| Formula | Space group | Theory | Interband imaginary permittivity ε″ at 1 eV |
|---|---|---|---|
| orthorhombic Sc1 Ta2 Zn2 | Cmcm, orthorhombic | ML-r2SCAN | 36.9 |
| Sc2Zn3Te2PdPt2 | P-1 | ML-r2SCAN | 20.7 |
| trigonal Bi2 Hf4 P1 Sb1 | P-3m1, trigonal | ML-r2SCAN | 32.1 |
| tetragonal P2 Pa1 | P4/nmm, tetragonal | ML-r2SCAN | 13.9 |
| orthorhombic V1 W3 Zr4 | Pmmm, orthorhombic | ML-r2SCAN | 43.7 |
| rhombohedral Ca1 Ga1 Mg1 Sn1 Zn4 | R3m, rhombohedral | ML-r2SCAN | 48.1 |
| Be4IrH6 | R-3c | ML-r2SCAN+rVV10 | 6.6 |
| monoclinic La1 Ni2 Sb2 | P2_1/m, monoclinic | ML-r2SCAN+rVV10 | 22.6 |
| La2PtSb2 | P3m1 | ML-r2SCAN+rVV10 | 13.5 |
| orthorhombic Ag2 Mn1 S5 | Cmcm, orthorhombic | ML-r2SCAN | 9.6 |
| orthorhombic La2 Mg4 Ni1 Rh1 | Amm2, orthorhombic | ML-r2SCAN | 28.9 |
| Ba2Au4AgBi3 | P-4m2 | ML-r2SCAN | 21.8 |
| orthorhombic Cu4 Lu3 Pd4 | Immm, orthorhombic | ML-r2SCAN | 36.7 |
| La2MgGa6 | P-3m1 | ML-r2SCAN | 47.4 |
| La2MgGeN | P4/mmm | ML-r2SCAN | 11.5 |
| tetragonal Gd1 O4 Pd2 | I4_1/a, tetragonal | ML-r2SCAN | 2.71 |